{"compound": "Cu(Au) alloy at 500 K", "method": "ML-DFT-r2SCAN", "grain-boundary segregation free energy ΔG_seg [eV]": -0.33}